Surrogate-model predictions

Task: estimate the ML-predicted hybrid DFT (HSE06) result for Hf replacing Ge paired with a K interstitial in α-quartz GeO<sub>2</sub> (remark: shallow levels aren't counted).
Answer: ε(+1/−1) − E<sub>v</sub> 4.81 eV

Q: What does estimated hybrid DFT (HSE06) give for Se at a substitutional site paired with a Fe interstitial in c-Si (remark: shallow levels aren't counted)?
A: The ε(+2/+1) − E<sub>v</sub> is 0.47 eV.